Estimates, from a fitted model

# ML-estimated fundamental band gap [eV]; ML-estimated total thermal conductivity [W/(cm K)]; ML-estimated shear modulus [GPa]; ML-estimated mean atomic volume [Å³]
LiSc(SeO3)2 | 5.52 0.0208 24.6 13.76
MgSi2 | 0.77 0.150 32.3 20.1
Na2CoO4 | 1.39 0.0266 20.1 13.03
Sn0.98Zn0.02O2 | 3.85 0.64 100 11.80
Ga1.99Cu0.01O3 | 4.85 0.140 81 10.40
Ca2.82Sr0.18SnH2 | 1.00 0.0168 26.7 22.4
LiNdGe0.1Si0.9O4 | 6.58 0.0230 62 11.51
La2CoCaO6 | 1.24 0.0282 57 12.86
CaMgBiF | 1.07 0.0228 26.8 22.6
Sr3CeRu2O9 (P6_3/mmc, No. 194) | 0.88 0.0191 48.9 13.54
YP2IO9 | 4.80 0.0196 32.9 13.78
NaLiO | 4.94 0.063 41.5 11.00
Ca0.08Pb1.92Ti4O9F2 | 3.08 0.0169 54 12.43
Li0.99Tl0.01Eu4C3Cl3N6 | 2.49 0.0263 24.9 17.19
NaTiF6 | 5.27 0.0276 15.5 15.22
Cu0.1Li1.9Se | 2.96 0.0280 24.6 17.74
Cu0.06Pd0.94Pb0.94O2 | 1.20 0.0307 27.1 14.91
Na3SI | 3.24 0.0148 13.3 27.6
MnTlGeS3 | 2.17 0.0091 15.1 23.9
SrCl1.8I0.2 | 6.66 0.0102 15.0 28.3
RbSrCBrO3 | 5.80 0.0126 18.2 19.69
CuIn0.9Ga0.1Se2 | 1.06 0.0378 22.5 24.0
NaNb2InS10 | 1.78 0.0123 14.2 23.1
K2Nb4O11 | 3.59 0.0217 49.2 14.59